Rough figures, taken from calculations and perturbed at random.

Turning to diffusion of interstitial Ni in wurtzite beryllium monoxide (P63mc, no. 186, neutral charge state), the approximate HSE migration barrier within the (0 0 1) plane amounts to 0.38 eV.
The short answer is that the approximate r²SCAN activation energy for diffusion (Ea) for diffusion of Co-site Cu via Co vacancies in hcp cobalt metal (P63/mmc, no. 194) is 3.10 eV.
Approximate r²SCAN association energy for Ga_Al^{×} + V_N^{•} -> (Ga_Al-V_N)^{•} (positive = bound) for Ga on Al's site next to a vacancy of N in wurtzite AlN (P63mc): about 0.43 eV.
In the case of the interface between LaPb3 and 3C-SiC(001) (remark: this method failed its lab check), the electron Schottky barrier from approximate r2SCAN with HSE06 band edges is about 0.6 eV.
System: diffusion of Ga-site In via Ga vacancies in wurtzite gallium mononitride (P63mc, no. 186, 3- charge state); functional: approximate r²SCAN; Em (3D, upper bound): 1.93 eV.
We consider F on O's site next to La on Hf's site in monoclinic HfO2 (P21/c), for which the approximate r²SCAN minimum computed energy of the pair at 4.98 Å relative to the pair at its shortest separation (total charge 0) is about 0.4 eV.
The approximate PBE0 number for the metastable trap level Et − Ev (2−/3−) of the vacancy-F pair (VO–FO) in polar orthorhombic hafnium(IV) oxide (Pca21, no. 29) is 5.77 eV.
Result for the vacancy-Sr pair (VO–SrLa) in rhombohedral lanthanum aluminium oxide, approximate PBE0 level, association energy for Sr_La′ + V_O^{•} -> (Sr_La-V_O)^{×} (positive = bound): about -0.1 eV.
For reference, the approximate HSE metastable trap depth Ec − Et (7+/6+) for the vacancy-N pair (VO–NO) in anatase titanium(IV) oxide (remark: N_O–v_O(+7) may not be converged; a level of N_O–v_O may be missing) is about 1.98 eV.
For the rutile-structured SiO2(110)/Pt(111) interface (remark: this method failed a lab check: a work of adhesion's change between two substrates), approximate r2SCAN+rVV10 gives the W_sep as 1.0 J m-2.
Here the metastable trap depth Ec − Et (−/2−) for Ga on Al's site next to Ti on Al's site in alpha-Al2O3 (R-3c) is given by approximate HSE as 0.03 eV.
